Al0.8125Ga0.1875P/In0.25Al0.375Ga0.375P on Al0.3125Ga0.6875P(001) by ML-HSE06 + SOC (remark: this method failed a lab check) => conduction band offset ΔE$_{c}$ (positive if lower in Al$_{0.8125}$Ga$_{0.1875}$P) 0.19 eV
InSb (110) (F$\bar{4}$3m) on top of InTaO$_{4}$ (010) (P2/c) by ML-r²SCAN+rVV10 with HSE06 band edges => valence band offset ΔE$_{v}$ (positive if lower in InTaO$_{4}$) 3.16 eV
Y$_{2}$SiO$_{4}$(CN$_{2}$) in P$\bar{1}$ by ML-hybrid DFT (HSE06) => electronic dielectric constant 3.45
YF$_{3}$ (111) with an Al$_{3}$Sc (111) overlayer by ML-r²SCAN+rVV10 (remark: this method failed a lab check) => W$_{sep}$ 0.66 J m-2
Sc$_{5}$CdB$_{8}$ in P$\bar{6}$m2 by ML-DFT (r2SCAN) => bulk resistivity at room temperature 21.5 μΩ·cm
Sn (100)–single-layer ZrS$_{2}$ interface by ML-r²SCAN+rVV10 => ideal work of separation (unrelaxed) 0.47 J m-2
Hf2Zr2CuAu in P4/mmm, (210) surface by ML-DFT (PBEsol) => surface energy γ 1.96 J m-2
a-Hf$_{0.58}$La$_{0.26}$Sc$_{0.16}$O$_{1.486}$N$_{0.203}$ by ML-r²SCAN with HSE06's shift (remark: a learned potential made the glass; this method failed a lab check) => predicted Tauc band gap 4.13 eV